Estimates, from a fitted model

For each compound: ML-estimated electron effective mass [m₀]; ML-estimated thermal conductivity [W/m·K]; ML-estimated band gap E_g [eV]
GaFeS3 = 6.8, 3.76, 1.43
Te0.84Se0.16 = 0.084, 1.29, 0.53
Al5AgS8 = 0.54, 2.33, 3.33
NaB4S7 = 1.64, 3.70, 3.17
Ba0.58Sr0.42TiO3 = 0.78, 3.97, 3.38
Cu0.15Ag0.85Cl = 0.380, 0.327, 2.90
ScZn3FeO6 = 6.2, 6.0, 2.40
Hg2ZnSe3 (Cc) = 0.0393, 0.91, 0.48